At the ML-r²SCAN with HSE06 band edges level, PdIn/Si(001), with Te segregation (remark: this method failed a lab check) shows a p-type Schottky barrier of 0.6 eV.
According to ML-HSE06, monoclinic Sr2Cu(BO3)2 (C2/m) has a predicted min. direct gap of 4.1 eV.